A fitted model's guesses for known or invented materials (not simulated directly)

When a (210)-oriented zinc blende GeSn surface is calculated with ML-r2SCAN+rVV10, the ionization potential is 4.62 eV.
When Ni and Zr on each other's sites in Zr2Ni (I4/mcm) (charge: 0) is calculated with ML-DFT (r2SCAN), the energy to exchange two nearby atoms is 2.11 eV.